Estimates from a network trained on simulations for materials that may not exist (not first-principles results)

When a Nb (110) contact to 1L-SnS is calculated with ML-r²SCAN+rVV10 with HSE06 band edges (remark: this method failed a lab check), the Φ_Bn is 0.94 eV.

We ran ML-r²SCAN+rVV10 with HSE06 band edges on monolayer PtS2 on ZrSiSe (remark: this method failed a lab check) and found that its Φ_Bn is 0.79 eV.

When monolayer MoS2 on Cu(100) is calculated with ML-r²SCAN+rVV10 with HSE06 band edges (remark: this method failed a lab check), the Φ_Bn is 0.57 eV.

We ran ML-r²SCAN+rVV10 with HSE06 band edges on an Os (0001) contact to 1L-PtTe2 (remark: this method failed a lab check) and found that its Φ_Bn is 1.02 eV.

We ran ML-r²SCAN+rVV10 with HSE06 band edges on monolayer MoSi2N4 on TiC(100) (remark: this method failed a lab check) and found that its Φ_Bn is 0.77 eV.

We ran ML-r²SCAN+rVV10 with HSE06 band edges on monolayer ZrSe2 on ZrN(100) (remark: this method failed a lab check) and found that its Φ_Bn is 0.18 eV.

When a Ta (110) contact to 1L-WS2 is calculated with ML-r²SCAN+rVV10 with HSE06 band edges (remark: this method failed a lab check), the Φ_Bn is 0.84 eV.

When a NiSi2 (111) contact to 1L-TiS3 is calculated with ML-r²SCAN+rVV10 with HSE06 band edges (remark: this method failed a lab check), the Φ_Bn is 0.21 eV.

When an Au (111) contact to 1L-TiS3 is calculated with ML-r²SCAN+rVV10 with HSE06 band edges (remark: this method failed a lab check), the Φ_Bn is 0.28 eV.

We ran ML-r²SCAN+rVV10 with HSE06 band edges on monolayer WSi2N4 on Nb2CS2 (remark: this method failed a lab check) and found that its Φ_Bn is 2.37 eV.

We ran ML-r²SCAN+rVV10 with HSE06 band edges on an IrTe2 contact to 1L-GaTe (remark: this method failed a lab check) and found that its Φ_Bn is 1.06 eV.

We ran ML-r²SCAN+rVV10 with HSE06 band edges on monolayer Sb2Te3 on Ga(010) (remark: this method failed a lab check) and found that its Φ_Bn is -0.22 eV.

When a Pb (111) contact to 1L-SnS2 is calculated with ML-r²SCAN+rVV10 with HSE06 band edges (remark: this method failed a lab check), the Φ_Bn is 0.16 eV.

When a Pt (100) contact to 1L-Bi2Te3 is calculated with ML-r²SCAN+rVV10 with HSE06 band edges (remark: this method failed a lab check), the Φ_Bn is -0.44 eV.

When a ZrTe2 contact to 1L-GeSe is calculated with ML-r²SCAN+rVV10 with HSE06 band edges (remark: this method failed a lab check), the Φ_Bn is 1.64 eV.

When a Co (10-10) contact to 1L-TiS3 is calculated with ML-r²SCAN+rVV10 with HSE06 band edges (remark: this method failed a lab check), the Φ_Bn is 0.14 eV.

We ran ML-r²SCAN+rVV10 with HSE06 band edges on a Ru (11-20) contact to 1L-GeS (remark: this method failed a lab check) and found that its Φ_Bn is 0.91 eV.

We ran ML-r²SCAN+rVV10 with HSE06 band edges on a NbS2 contact to 1L-PtS2 (remark: this method failed a lab check) and found that its Φ_Bn is 1.78 eV.

When an Ir (111) contact to 1L-HfSe2 is calculated with ML-r²SCAN+rVV10 with HSE06 band edges (remark: this method failed a lab check), the Φ_Bn is 0.43 eV.

We ran ML-r²SCAN+rVV10 with HSE06 band edges on a Hf (0001) contact to 1L-h-BN (remark: this method failed a lab check) and found that its Φ_Bn is 2.02 eV.

When a WSi2 (110) contact to 1L-PdS2 is calculated with ML-r²SCAN+rVV10 with HSE06 band edges (remark: this method failed a lab check), the Φ_Bn is 0.72 eV.

We ran ML-r²SCAN+rVV10 with HSE06 band edges on a Sb (01-12) contact to 1L-phosphorene (remark: this method failed a lab check) and found that its Φ_Bn is 0.50 eV.

We ran ML-r²SCAN+rVV10 with HSE06 band edges on a Ta (111) contact to 1L-ZrNCl (remark: this method failed a lab check) and found that its Φ_Bn is -0.14 eV.

When a TiTe2 contact to 1L-Sb2Te3 is calculated with ML-r²SCAN+rVV10 with HSE06 band edges (remark: this method failed a lab check), the Φ_Bn is 0.39 eV.